About these data: all values are estimated by a machine-learned model of the named method and are neither calculated nor measured. Some random noise has been added.

Q: What is the surrogate HSE06 cluster binding energy (isolated neutral vacancy and dopants minus the neutral cluster) for a dopant-vacancy complex of composition Te2Al2V in elemental silicon-I? A: 7.6 eV.
The predicted pair binding energy for neutral defects (isolated defects minus complex) for the (Re_Si–N_i) defect complex in diamond cubic Si, using surrogate HSE06, is about 2.0 eV.
Surrogate HSE06 puts the binding energy (positive if they attract) (between neutral defects) for Ca at the Ge position next to Hf at the Si position in zinc blende Si0.5Ge0.5 (F-43m, cubic, ordered alloy phase) at 2.42 eV.
The surrogate HSE06 functional places the trap binding energy (last interstitial only, all species neutral, positive if trapped) for the complex formed when the C_i defect joins a vacancy decorated with two Be on adjacent substitutional sites in diamond cubic Si (Fd-3m) at about 4.57 eV.
For a system consisting of the Bi-on-Ge substitution at the interface of Ge(111) with an overlayer of Hf5Ge3 (remark: an idealized interface), the surrogate r²SCAN segregation energy (energy change on moving the dopant from inside the semiconductor to its most stable interface site) is -0.8 eV.
The surrogate r²SCAN functional places the segregation energy (dopant energy at the best interface site minus that inside the semiconductor) for the a-HfSiO4/Si(001) interface with the Au interstitial (remark: an idealized interface; a learned potential made the glass) at about -0.50 eV.
Going by surrogate r²SCAN, the work of separation (relaxed separated slabs minus the joined interface, per unit area, with the impurity on its preferred side) for the interface between Ni(001) and N-terminated TaN(11-21) (ε-TaN structure) containing 1.9 Zr atoms per square nanometre (remark: not checked against measurements) should be 3.50 J/m2.
